Learned estimates of DFT results for known or invented materials (not calculations)

With ML-DFT-r2SCAN, we obtain for SrGaAlO4 in C2, no. 5 a CB1–CB2 separation of 2.5 eV. With ML-DFT-r2SCAN, we obtain for ScCr(PO4)2 in I-4m2, no. 119 a CB1–CB2 separation of 0.3 eV. With ML-DFT-r2SCAN, we obtain for CuTaVO6 in P-31c, no. 163 a CB1–CB2 separation of 0.0 eV. Calculations on KAcSeS in R3m, no. 160 with ML-r²SCAN+rVV10 yield a CB1–CB2 separation of 1.9 eV. Calculations on C2H8AuBrN4S2 in C2/c, no. 15 with ML-r²SCAN+rVV10 yield a CB1–CB2 separation of 0.1 eV. With ML-DFT-r2SCAN, we obtain for LaTiTaO6 in Pna2_1, no. 33 a CB1–CB2 separation of 0.0 eV. Calculations on Cd2PtO4 in Pbam with ML-DFT-r2SCAN yield a CB1–CB2 separation of 0.7 eV. Calculations on LaCrO4I in C2/m, no. 12 with ML-DFT-r2SCAN yield a CB1–CB2 separation of 0.0 eV. Calculations on Rb3SrBr6 in P-1, no. 2 with ML-r²SCAN+rVV10 yield a CB1–CB2 separation of 2.1 eV. With ML-r²SCAN+rVV10, we obtain for C10H10CdCl2N2S2 in C2/c, no. 15 a CB1–CB2 separation of 0.0 eV. Calculations on BaCa2As2 in I4/mmm, no. 139 with ML-DFT-r2SCAN yield a CB1–CB2 separation of 0.6 eV. Calculations on AgVO2(SeO3) in Pbcm, no. 57 with ML-DFT-r2SCAN yield a CB1–CB2 separation of 0.0 eV. With ML-DFT-r2SCAN, we obtain for YAlWO6 in P-31c, no. 163 a CB1–CB2 separation of 0.0 eV. Calculations on CsMgInCl6 in P2_1, no. 4 with ML-r²SCAN+rVV10 yield a CB1–CB2 separation of 0.6 eV. Calculations on Na4Sr2SiP4 in Cc with ML-DFT-r2SCAN yield a CB1–CB2 separation of 0.6 eV. With ML-DFT-r2SCAN, we obtain for PoSiO4 in I4_1/amd, no. 141 a CB1–CB2 separation of 0.1 eV. Calculations on BaH11C18SeCl3 in P3m1 with ML-r²SCAN+rVV10 yield a CB1–CB2 separation of 0.2 eV. With ML-DFT-r2SCAN, we obtain for NaCaBe2(PrO3)2F in Cc, no. 9 a CB1–CB2 separation of 0.3 eV. With ML-r²SCAN+rVV10, we obtain for Rb2GeTeSe2 in C2/m, no. 12 a CB1–CB2 separation of 0.9 eV. Calculations on Y7Sc4AlN12 in Cm, no. 8 with ML-DFT-r2SCAN yield a CB1–CB2 separation of 0.7 eV. With ML-r²SCAN+rVV10, we obtain for AgZn2AlTe4 in I-42m a CB1–CB2 separation of 0.6 eV. Calculations on Na3RhF6 in Fmmm, no. 69 with ML-DFT-r2SCAN yield a CB1–CB2 separation of 0.0 eV. With ML-r²SCAN+rVV10, we obtain for CrSiS3 in R-3, no. 148 a CB1–CB2 separation of 0.2 eV. With ML-DFT-r2SCAN, we obtain for Sr7CaLa8Al8S32 in P21/m a CB1–CB2 separation of 0.1 eV. Calculations on BaYAlO4 in I4mm, no. 107 with ML-r²SCAN+U yield a CB1–CB2 separation of 1.5 eV. With ML-r²SCAN+rVV10, we obtain for Rb2Sn2(NH3) in P2_1/c, no. 14 a CB1–CB2 separation of 0.2 eV. With ML-DFT-r2SCAN, we obtain for Ba2Ga2O5 in P4/mmm, no. 123 a CB1–CB2 separation of 2.6 eV. Calculations on Sr10InNb5Te24 in P1, no. 1 with ML-DFT-r2SCAN yield a CB1–CB2 separation of 0.0 eV. Calculations on Ga7NdP8 in F-43m with ML-DFT-r2SCAN yield a CB1–CB2 separation of 0.0 eV. Calculations on Ca2Ga2Se2S3 in P-3m1, no. 164 with ML-r²SCAN+rVV10 yield a CB1–CB2 separation of 0.5 eV. With ML-DFT-r2SCAN, we obtain for BaLaAuTe3 in P1, no. 1 a CB1–CB2 separation of 0.3 eV. Calculations on TlCo(BO3)2 in R-3, no. 148 with ML-DFT-r2SCAN yield a CB1–CB2 separation of 0.7 eV.